Surrogate-model predictions for possibly hypothetical materials:

ML-r2SCAN+rVV10 on a learned potential's paths run on KThSe2F (space group P2_1/m, monoclinic), vacancy-mediated K self-diffusion, ion charge: 1, path: the easiest finished: migration energy ΔEm = 0.8 eV
ML-r2SCAN on a learned potential's paths run on C10H8I2N2O2Pb (space group C2/c, monoclinic), vacancy-mediated C self-diffusion, ion charge: 2, path: the easiest finished: migration energy ΔEm = 0.9 eV
ML-HSE06 on a learned potential's paths run on CaTiO3 (calcium titanate) (space group P-1, triclinic), vacancy-mediated Ca self-diffusion, ion charge: 2, path: the easiest finished: migration energy ΔEm = 1.2 eV
ML-r2SCAN on a learned potential's paths run on SrMoO4 (strontium molybdate) (space group P2/c, monoclinic), vacancy-mediated Sr self-diffusion, ion charge: 2, path: the easiest finished: migration energy ΔEm = 1.6 eV